At the ML-r2SCAN+U and HSE06 level, Co₃Zn₃Ti₄Zr₃O₁₉ in P4₁22, No. 91 shows a maximum shear piezoelectric coefficient d of 0.76 pC/N.
At the ML-r2SCAN+rVV10 and r2SCAN level, V₂CaF₁₂ in C2, No. 5 shows a maximum shear piezoelectric coefficient d of 12.4 pC/N.
According to ML-r2SCAN+U and HSE06, TaFeBa₃O₇ in P3m1, No. 156 has a maximum shear piezoelectric coefficient d of 13.3 pC/N.
According to ML-r2SCAN+rVV10 and r2SCAN, AcCaTeSb in Amm2, No. 38 has a maximum shear piezoelectric coefficient d of 7.0 pC/N.
According to ML-r2SCAN meta-GGA, NiTi₃Ba₂S₆O₂₇ in Cm, No. 8 has a maximum shear piezoelectric coefficient d of 4.9 pC/N.
At the ML-r2SCAN meta-GGA level, Mg₃ZnSe₄ in P4̄3m, No. 215 shows a maximum shear piezoelectric coefficient d of 6.8 pC/N.
At the ML-PBEsol+U level, PtRu₃Mg₆SO₁₈ in P3, No. 143 shows a maximum shear piezoelectric coefficient d of 12.3 pC/N.
According to ML-r2SCAN meta-GGA, BeZnS₂ in Pmc2₁, No. 26 has a maximum shear piezoelectric coefficient d of 1.08 pC/N.
At the ML-r2SCAN meta-GGA level, TiTaAs₃O₁₂ in R3c, No. 161 shows a maximum shear piezoelectric coefficient d of 2.96 pC/N.
According to ML-r2SCAN meta-GGA, CsPO₂N₂H₄ in P4₃2₁2, No. 96 has a maximum shear piezoelectric coefficient d of 1.89 pC/N.
According to ML-r2SCAN meta-GGA, Sm₄Sr₃O₉ in R32, No. 155 has a maximum shear piezoelectric coefficient d of 5.2 pC/N.
At the ML-r2SCAN+rVV10 and r2SCAN level, Nb₂MgF₁₂ in Imm2, No. 44 shows a maximum shear piezoelectric coefficient d of 7.5 pC/N.
At the ML-r2SCAN meta-GGA level, AlYGeO in P6₃mc, No. 186 shows a maximum shear piezoelectric coefficient d of 11.3 pC/N.
At the ML-r2SCAN meta-GGA level, Ba2Ga2SiO7 in P21 shows a maximum shear piezoelectric coefficient d of 3.7 pC/N.
At the ML-r2SCAN meta-GGA level, TiCa₂O₄ in P4₃22, No. 95 shows a maximum shear piezoelectric coefficient d of 0.70 pC/N.
According to ML-r2SCAN meta-GGA, TiGeS₃O in Cc, No. 9 has a maximum shear piezoelectric coefficient d of 15.8 pC/N.